{"compound": "Au₃Bi on a SiO₂ substrate", "method": "ML-r2SCAN", "remark": "a learned potential made the glass", "rigid work of separation [J/m^2]": 0.06}
{"compound": "Cd₃Hf on an Al₂O₃ substrate", "method": "ML-r2SCAN", "remark": "a learned potential made the glass", "rigid work of separation [J/m^2]": 0.89}
{"compound": "crystalline Ru₃Tc on a ZrO₂ substrate, with 4.5 interfacial O atoms per nm²", "method": "ML-r2SCAN", "remark": "a learned potential made the glass", "rigid work of separation [J/m^2]": 2.11}
{"compound": "BiPt on a SiO₂ substrate", "method": "ML-r2SCAN", "remark": "a learned potential made the glass", "rigid work of separation [J/m^2]": 0.05}
{"compound": "Zr₃Sr on a HfO₂ substrate, with 2 interfacial O atoms per nm²", "method": "ML-r2SCAN", "remark": "a learned potential made the glass", "rigid work of separation [J/m^2]": 3.21}
{"compound": "CrSi on an Al₂O₃ substrate", "method": "ML-r2SCAN", "remark": "a learned potential made the glass", "rigid work of separation [J/m^2]": 1.12}
{"compound": "crystalline Zr₃TaN₄ on a HfO₂ substrate, with 2 interfacial O atoms per nm²", "method": "ML-r2SCAN", "remark": "a learned potential made the glass", "rigid work of separation [J/m^2]": 3.87}
{"compound": "MgTl on amorphous Al2O3", "method": "ML-r2SCAN", "remark": "a learned potential made the glass", "rigid work of separation [J/m^2]": 1.25}
{"compound": "ReZr on amorphous HfO2", "method": "ML-r2SCAN", "remark": "a learned potential made the glass", "rigid work of separation [J/m^2]": 3.47}
{"compound": "Zr3Nb on amorphous SiO2", "method": "ML-r2SCAN", "remark": "a learned potential made the glass", "rigid work of separation [J/m^2]": 3.11}
{"compound": "Au₃W on a SiO₂ substrate", "method": "ML-r2SCAN", "remark": "a learned potential made the glass", "rigid work of separation [J/m^2]": 0.11}
{"compound": "crystalline OsZrN₂ on a SiO₂ substrate", "method": "ML-r2SCAN", "remark": "a learned potential made the glass", "rigid work of separation [J/m^2]": 0.86}